Mg(OH)F in R-3m, substitutional Te impurity at the F site by ML-r2SCAN with HSE06 band edges (remark: further charges may be stable) -> (0/-1) charge transition level above the VBM 4.06 eV
Ga₂GeSe in I-42d, substitutional P impurity at the Se site by ML-DFT-HSE06 (remark: further charges may be stable) -> (0/-1) charge transition level above the VBM 0.00 eV
NASICON-type NaHf₂(AsO₄)₃, substitutional Nb impurity at the Hf site by ML-DFT-HSE06 (remark: further charges may be stable) -> (0/-1) charge transition level above the VBM 4.39 eV
Hf₂TiS₆ in C2/m, substitutional Nb impurity at the Hf site by ML-r2SCAN+rVV10 with HSE06 band edges (remark: further charges may be stable) -> (0/-1) charge transition level above the VBM 1.15 eV
RbAgSe₄ in P2₁2₁2₁, substitutional C impurity at the Se site by ML-DD-RSH-CAM (remark: further charges may be stable) -> (0/-1) charge transition level above the VBM 1.84 eV
BaAl₂AsP₃ in P2₁/c, substitutional N impurity at the P site by ML-DFT-HSE06 (remark: further charges may be stable) -> (0/-1) charge transition level above the VBM 1.51 eV
CdSiAs₂ in I-42d, substitutional Li impurity at the Cd site by ML-r2SCAN with HSE06 band edges (remark: further charges may be stable) -> (0/-1) charge transition level above the VBM 0.00 eV
Ge(SeO₃)₂ in Pa-3, substitutional B impurity at the Ge site by ML-r2SCAN with HSE06 band edges (remark: further charges may be stable) -> (0/-1) charge transition level above the VBM 1.65 eV
BaAgSeF in P4/nmm, substitutional K impurity at the Ba site by ML-r2SCAN with HSE06 band edges (remark: further charges may be stable) -> (0/-1) charge transition level above the VBM 0.06 eV
orthorhombic KNbO₃, antisite Nb on the O sublattice by ML-r2SCAN with HSE06 band edges (remark: further charges may be stable) -> (0/-1) charge transition level above the VBM 3.20 eV
Cu₂ZnSiSe₂S₂ in C2, substitutional Al impurity at the Si site by ML-r2SCAN with HSE06 band edges (remark: further charges may be stable) -> (0/-1) charge transition level above the VBM 0.09 eV
MoTe₂ in P6₃/mmc, substitutional Nb impurity at the Mo site by ML-r2SCAN+rVV10 with HSE06 band edges (remark: further charges may be stable) -> (0/-1) charge transition level above the VBM 0.15 eV
Li₂HgS₂ in I4/mmm, substitutional Fe impurity at the Li site by ML-DFT-HSE06 (remark: further charges may be stable) -> (0/-1) charge transition level above the VBM 3.01 eV
Rb₂FeTe₃O₁₂ in R-3m, substitutional Sr impurity at the Rb site by ML-DFT-HSE06 (remark: further charges may be stable) -> (0/-1) charge transition level above the VBM 2.01 eV
Ba₂YHS₃ in P4/nmm, vacant S site by ML-DD-RSH-CAM (remark: further charges may be stable) -> (0/-1) charge transition level above the VBM 3.69 eV
Li4SrP2 in R-3m, C on P's site by ML-DFT-HSE06 (remark: further charges may be stable) -> (0/-1) charge transition level above the VBM 0.91 eV
Ag2MgGeTe3S in Cm, Te vacancy by ML-DFT-HSE06 (remark: further charges may be stable) -> (0/-1) charge transition level above the VBM 0.77 eV
BaGaAlTe₄ in P4/nbm, substitutional K impurity at the Ba site by ML-DFT-HSE06 (remark: further charges may be stable) -> (0/-1) charge transition level above the VBM 0.04 eV
SrScCuSF₄ in Pnnm, substitutional Mn impurity at the Cu site by ML-r2SCAN with HSE06 band edges (remark: further charges may be stable) -> (0/-1) charge transition level above the VBM 3.16 eV
Ga₂Al₂As₂O₉ in Pbam, substitutional Cr impurity at the As site by ML-DFT-HSE06 (remark: further charges may be stable) -> (0/-1) charge transition level above the VBM 3.55 eV
AgHg2GaS4 in I-42m, Mg on Ga's site by ML-DFT-HSE06 (remark: further charges may be stable) -> (0/-1) charge transition level above the VBM 0.06 eV
Sb2(SO4)3 in P21/c, Mg on Sb's site by ML-r2SCAN with HSE06 band edges (remark: further charges may be stable) -> (0/-1) charge transition level above the VBM 1.44 eV
AgAlSe₂ in I-42d, substitutional As impurity at the Se site by ML-DFT-HSE06 (remark: further charges may be stable) -> (0/-1) charge transition level above the VBM 1.14 eV
BiRuSe in P21/c, Bi vacancy by ML-DFT-HSE06 (remark: further charges may be stable) -> (0/-1) charge transition level above the VBM 0.56 eV
SrZr(PO₄)₂ in P-1, substitutional Nb impurity at the Zr site by ML-DFT-HSE06 (remark: further charges may be stable) -> (0/-1) charge transition level above the VBM 4.58 eV
Ga₃IrTe₃ in Pbam, substitutional N impurity at the Te site by ML-r2SCAN+rVV10 with HSE06 band edges (remark: further charges may be stable) -> (0/-1) charge transition level above the VBM 0.05 eV
Ca₇NbSi₄O₁₇F in Pc, substitutional Ga impurity at the Si site by ML-DFT-HSE06 (remark: further charges may be stable) -> (0/-1) charge transition level above the VBM 1.05 eV
Ca₃BN₃ in P6₃/mmc, antisite N on the B sublattice by ML-DFT-HSE06 (remark: further charges may be stable) -> (0/-1) charge transition level above the VBM 1.88 eV
Mg₂ZnTe₃ in Cc, substitutional Li impurity at the Mg site by ML-DFT-HSE06 (remark: further charges may be stable) -> (0/-1) charge transition level above the VBM 0.29 eV
Sn(TiO₃)₂ in P2₁/c, substitutional F impurity at the O site by ML-DFT-HSE06 (remark: further charges may be stable) -> (0/-1) charge transition level above the VBM 3.91 eV
ZrO₂ in P2₁/c, substitutional Nb impurity at the Zr site by ML-DFT-r2SCAN (remark: further charges may be stable) -> (0/-1) charge transition level above the VBM 4.29 eV